Cr(110) contact to monolayer MoSe2 / ML-r²SCAN+rVV10 with HSE06 band edges (remark: this method failed a lab check) / Schottky barrier height for electrons: 0.81 eV